Machine-learning estimates, not calculations

We ran ML-estimated r2SCAN+rVV10 on cubic ThN(110) grown on hexagonal AlN(11-20) (remark: this method failed a lab check: work of separation) and found that its separation work is 1.68 J m-2. We ran ML-estimated r2SCAN+rVV10 on tetragonal InBi(001) grown on cubic Mg2Si(110) (remark: this method failed a lab check: work of separation) and found that its separation work is 0.63 J m-2. When P-3m1 Co2AlSi2(01-11) on P4/nmm WO3(001) is calculated with ML-estimated r2SCAN+rVV10 (remark: this method failed a lab check: work of separation), the separation work is 1.15 J m-2. When Pmc21 AlGaN2(010) [wurtzite (10-10)] on Pnnm InS(101) is calculated with ML-estimated r2SCAN+rVV10, the separation work is 1.52 J m-2. When cubic TiRu(110) grown on body-centered cubic Mo(100) is calculated with ML-estimated r2SCAN+rVV10, the separation work is 4.87 J m-2. We ran ML-estimated r2SCAN+rVV10 on monoclinic Lu2WO6(001) grown on polar orthorhombic ZrO2(100) and found that its separation work is 2.54 J m-2. We ran ML-estimated r2SCAN+rVV10 on Au(001) on MgB2(10−11) (aluminium diboride structure) (remark: this method has passed no lab check, and failed one on pairs that react) and found that its ideal work of separation (W_sep) is 2.53 J m-2. We ran ML-estimated r2SCAN+rVV10 on Cmcm InVO4(010) on I-42d AgInS2(101) and found that its separation work is 0.67 J m-2. When cubic NiAl(110) grown on body-centered cubic Mo(100) is calculated with ML-estimated r2SCAN+rVV10, the separation work is 3.89 J m-2. We ran ML-estimated r2SCAN+rVV10 on CsCl-type TbMg(110) grown on orthorhombic LaGaO3(100) (remark: this method failed a lab check: work of separation) and found that its separation work is 2.35 J m-2. We ran ML-estimated r2SCAN+rVV10 on Pnma Ni2Ge(100) on Pnma Pt3Ge2(101) and found that its separation work is 2.36 J m-2. We ran ML-estimated r2SCAN+rVV10 on H-phase Ti2AlN(10-10) grown on trigonal TiS2(0001) (remark: this method failed a lab check: work of separation) and found that its separation work is 1.4 J m-2. We ran ML-estimated r2SCAN+rVV10 on the interface between Ta(110) and rhombohedral MoB2-type MoB2(01−12) (remark: this method has passed no lab check, and failed one on pairs that react) and found that its ideal work of separation (W_sep) is 5.16 J m-2. We ran ML-estimated r2SCAN+rVV10 on hexagonal Nb2GaC(0001) grown on cubic CdSe(111)A (remark: this method failed a lab check: work of separation) and found that its separation work is 2.88 J m-2. We ran ML-estimated r2SCAN+rVV10 on orthorhombic CaTiO3(010) grown on rhombohedral TlSbTe2(01-12) and found that its separation work is 0.36 J m-2. We ran ML-estimated r2SCAN+rVV10 on 3C-Ag(110) grown on rhombohedral CaCN2(11-20) (remark: this method failed a lab check: work of separation) and found that its separation work is 0.71 J m-2.